Calculated results with some random noise added

A single Ga atom replacing In and Ti on the In sublattice on neighbouring sites in c-In2O3 was studied in approximate HSE06, where its association energy for Ga_In(+1) + Ti_In(+1) → Ga_In–Ti_In(+2) equals 0.18 eV.

Within approximate HSE06, substitutional N on the Ge site in the first coordination shell of substitutional N on the Ge site in diamond-cubic Ge (space group Fd-3m) is found to have a binding energy (positive if they attract) (N_Ge(0) + N_Ge(0) → N_Ge–N_Ge(0)) of 1.9 eV.

The nearest-neighbour configuration of S at a site normally held by N and the F-on-N substitution in hexagonal GaN was studied in approximate HSE06, where its association energy for F_N(0) + S_N(+1) → F_N–S_N(+1) equals 0.96 eV.

Within approximate HSE06, Ga on Mg's site next to Li on Mg's site in rock-salt MgO is found to have a binding energy (Fermi level at mid-gap) of 0.23 eV.

The nearest-neighbour pair of a vacancy left by a missing Hf atom and Zr occupying one Hf site in ferroelectric orthorhombic HfO2 was studied in approximate HSE06 (remark: Zr_Hf–v_Hf(0) has rearranged away from the named sites; the host may rearrange around Zr_Hf–v_Hf(0); Zr_Hf–v_Hf can rearrange into a lower defect; v_Hf(0) can rearrange into a lower defect; the host may rearrange around v_Hf(0); v_Hf can rearrange into a lower defect), where its E_B (neutral) equals 0.11 eV.

C on Al's site next to Ti on Al's site in α-Al2O3 was studied in approximate HSE06, where its association energy for C_Al(+1) + Ti_Al(+1) → C_Al–Ti_Al(+2) equals 0.35 eV.

Within approximate HSE06, N on O's site next to N on O's site in zircon, ZrSiO4 is found to have a binding energy (positive if they attract) (N_O(-1) + N_O(-1) → N_O–N_O(-2)) of -0.45 eV.

Within approximate HSE06, the nearest-neighbour pair of the H interstitial and substitutional Ti on the Hf site in hafnon, HfSiO4 is found to have a pair binding energy for a Fermi level at the conduction band's bottom of -0.75 eV.